Estimates for ideal, clean interfaces

formula & functional & remark & W$_{sep}$ [J m⁻²] \\
\hline
Au(100) on Lu$_{2}$O$_{3}$(110) & ML-r²SCAN+rVV10 & this method failed a lab check: work of separation & 1.12 \\
Pb(100) on SiO$_{2}$(001) (P4$_{3}$2$_{1}$2) & ML-r²SCAN+rVV10 & this method failed a lab check: work of separation & 1.28 \\